Properties predicted by machine learning for materials that may not exist

At the ML-hybrid DFT (HSE06) level, rhombohedral Rb2Sn(TeO4)2 (space group R-3m) shows a predicted band gap of 3.25 eV. At the ML-hybrid DFT (HSE06) level, CsKNaTlTe2O6 (space group P2/c) shows a predicted band gap of 3.85 eV. At the ML-hybrid DFT (HSE06) level, trigonal NaAlZnH6 (space group P312) shows a predicted band gap of 4.15 eV. According to ML-HSE06+D3, triclinic GeC2NH5I (space group P-1) has a predicted band gap of 3.10 eV. At the ML-hybrid DFT (HSE06) level, tetragonal BaPr2CoS5 (space group I4/mcm) (remark: 4f levels left out) shows a predicted band gap of 2.09 eV. At the ML-DD-RSH-CAM with spin-orbit coupling level, orthorhombic Cd3Ge3Te3P5N3 (space group I212121) shows a predicted band gap of 1.20 eV. According to ML-hybrid DFT (HSE06), tetragonal CrTiSnO6 (space group P42nm) has a predicted band gap of 1.99 eV. According to ML-hybrid DFT (HSE06), monoclinic Y6SnP3S2 (space group C2/m) has a predicted band gap of 0.00 eV. According to ML-hybrid DFT (HSE06), MgAl2SiO6 (space group C2) has a predicted band gap of 6.65 eV. According to ML-GW (G0W0 from r2SCAN), orthorhombic NaAlGeO4 (space group Pnma) has a predicted band gap of 6.94 eV. At the ML-hybrid DFT (HSE06) level, Bi7InMo12O48 (space group Cm) shows a predicted band gap of 4.01 eV. According to ML-DD-r2SCANH with spin-orbit coupling, monoclinic In2MoO6 (space group P2/c) has a predicted band gap of 3.77 eV. According to ML-hybrid DFT (HSE06), triclinic Na3TaSe3S (space group P-1) has a predicted band gap of 2.98 eV. According to ML-hybrid DFT (HSE06), monoclinic V4SnGeH4O12 (space group Pm) has a predicted band gap of 2.67 eV. According to ML-hybrid DFT (HSE06), orthorhombic Na2SnO2 (space group P212121) has a predicted band gap of 2.83 eV. At the ML-hybrid DFT (HSE06) level, monoclinic C8H8I2Mg2 (space group P21/c) shows a predicted band gap of 4.41 eV. According to ML-hybrid DFT (HSE06), triclinic Fe7Rh2In2 (space group P-1) has a predicted band gap of 0.00 eV. According to ML-hybrid DFT (HSE06), triclinic ScMgInS4 (space group P1) has a predicted band gap of 2.73 eV. According to ML-HSEsol, rhombohedral Hg12Zn12In2Te13Se13 (space group R3) has a predicted band gap of 0.54 eV. According to ML-hybrid DFT (HSE06), Ba3Mn2RuO9 (space group Cm) has a predicted band gap of 1.90 eV. According to ML-hybrid DFT (HSE06), Pb2TiSnO6 (space group R3) has a predicted band gap of 3.71 eV. According to ML-hybrid DFT (HSE06), tetragonal Ti2Ni2InBi (space group I-42d) has a predicted band gap of 0.58 eV. At the ML-hybrid DFT (HSE06) level, SrLaCuRuO6 (space group Pc) shows a predicted band gap of 2.18 eV. According to ML-hybrid DFT (HSE06), triclinic Cs2KCdFe2Co2Br16 (space group P-1) has a predicted band gap of 1.42 eV.